Surrogate-model predictions

- hexagonal Ti₂AlN(0001)/rhombohedral RbDyO₂(0001) interface: estimated r2SCAN+rVV10 (remark: this method failed a lab check: work of separation) work of separation 0.4 J/m²
- hexagonal MoP(101̄1)/hexagonal NbGe₂(0001) interface: estimated r2SCAN+rVV10 work of separation 3.8 J/m²
- P-3m1 Ho2O2Se(0001) on F-43m BP(110): estimated r2SCAN+rVV10 work of separation 0.94 J/m²
- Pm-3m NdCd(111) on Fm-3m NaCl(110): estimated r2SCAN+rVV10 (remark: this method failed a lab check: work of separation) work of separation 0.61 J/m²
- I4/mcm CuAl2(110) on P21/m V2O5(001): estimated r2SCAN+rVV10 (remark: this method failed a lab check: work of separation) work of separation 2.59 J/m²
- orthorhombic CoB(210)/tetragonal Sr₂TiO₄(001) interface: estimated r2SCAN+rVV10 (remark: this method failed a lab check: work of separation) work of separation 1.46 J/m²
- Pmmn TaNi3(010) on P-3m1 CaMg2Sb2(0001): estimated r2SCAN+rVV10 (remark: this method failed a lab check: work of separation) work of separation 2.59 J/m²
- Re(0001) coating on B-terminated rhenium diboride-type ReB₂(0001): estimated r2SCAN+rVV10 (remark: this method has passed no lab check, and failed one on pairs that react) work of separation 4.93 J/m²
- orthorhombic ScAlN₂(010) [wurtzite (10-10)]/rhombohedral AlF₃(011̄2) interface: estimated r2SCAN+rVV10 work of separation 1.09 J/m²
- cubic LaSb(100)/cubic V₃Ge(100) interface: estimated r2SCAN+rVV10 work of separation 2.52 J/m²
- monoclinic Nb₂Se(100)/cubic NaF(100) interface: estimated r2SCAN+rVV10 (remark: this method failed a lab check: work of separation) work of separation 0.52 J/m²
- trigonal HfS₂(0001)/orthorhombic ZnCl₂(100) interface: estimated r2SCAN+rVV10 work of separation 0.32 J/m²